Crystal, Space group, Method, Cohesive energy [eV/atom]
Hf9Ca10O16H13, I-4m2, ML-r2SCAN+rVV10, 5.6
monoclinic Tl₂Zn₃Se₆, C2/m, ML-r2SCAN meta-GGA, 2.7
rhombohedral AlPt₆La₂B, R-3m, ML-r2SCAN meta-GGA, 6.2
rhombohedral AgZr₄Rb₃K₄Cl₂₄, R-3m, ML-r2SCAN+rVV10, 4.0
monoclinic Ba₂FeSb, P2₁/m, ML-r2SCAN+rVV10, 3.6
rhombohedral Mg₄CsAs₂, R-3m, ML-r2SCAN meta-GGA, 2.4
monoclinic Hg₄V₂Se₆O, C2/c, ML-r2SCAN+rVV10, 3.0
orthorhombic PbYb₂Na₇S₄, Imm2, ML-r2SCAN meta-GGA, 3.1
cubic Pt₂Sc₂O₇, Fd-3m, ML-r2SCAN+rVV10, 5.9
rhombohedral NdLa₃O₃, R3c, ML-r2SCAN meta-GGA, 6.1
orthorhombic Au₂CsAsTe₄, I222, ML-r2SCAN+rVV10, 2.9
hexagonal Sn₃Pt₂RhGa₃, P-62m, ML-r2SCAN meta-GGA, 4.3
tetragonal CuPtNi₂, P4/mmm, ML-r2SCAN meta-GGA, 4.8
RbTeSe3, P1, ML-r2SCAN+rVV10, 2.8
TiCu2Ga3, P21/m, ML-r2SCAN meta-GGA, 3.7
CaZnAu3, Cmcm, ML-r2SCAN meta-GGA, 3.3
orthorhombic RhHfSi₂, Pnma, ML-r2SCAN meta-GGA, 6.1
orthorhombic Al₃Ni₂Ge₈Ir₃, Pmc2₁, ML-r2SCAN meta-GGA, 4.9
BeAlSbTe, Pmn21, ML-r2SCAN+rVV10, 3.6
trigonal Si₂B₇C₂N₇, P3m1, ML-r2SCAN+rVV10, 6.9
trigonal ZnCu₂Pt₆, P-31m, ML-r2SCAN meta-GGA, 5.0
tetragonal ScAu₂, I4/mcm, ML-r2SCAN meta-GGA, 4.5
MnCo2Ga3, P4/mmm, ML-r2SCAN meta-GGA, 3.7
VRuPd2, P4/mmm, ML-r2SCAN meta-GGA, 4.9